These calculated values have been blurred a little, so none is exact

4H-SiC, substitutional magnesium on the silicon site adjacent to the carbon self-interstitial by approximate HSE06 (remark: Mg_Si–C_i(+2) can rearrange into a lower defect; Mg_Si–C_i can rearrange into a lower defect) -> transition level above valence band (+2/+1) 1.09 eV